Estimates, from a fitted model

# ML-estimated thermal conductivity λ [W/m·K]; ML-estimated bulk modulus B [GPa]
Sn3NiAs4 17 73
Ba₀.₆₁La₀.₀₀₁F₂.₃₉ 1.3 38.6
Ca₁.₀₀₈Mn₀.₀₀₀₇Ni₀.₀₀₂₃Mg₀.₉₈₄Fe₀.₀₀₅C₂O₆ 5.7 98
Cs3Mn3Bi2Br9Cl6 0.41 15.4
hexagonal GeC (#186) 440 197
CsZnF₃ 2.0 43.3
AgSe 2.3 40.8
Sc1.24Yb0.76Si2O7 5.1 160
Ca₂InSbO₆ 3.8 159
B₃Al₄.₂Fe₀.₈O₁₂ 9 202
Cs₃Ga₃Sn₇S₂₀ 0.9 24.4
Sm2Zr2S7 1.1 83
tetragonal KSi₄ (#139) 24 63
Co₁.₀₂Ta₃O₆ 3.6 219
Yb₁.₅Ho₁.₅NbO₇ 1.5 156
NdFeS3 (R-3c) 1.6 79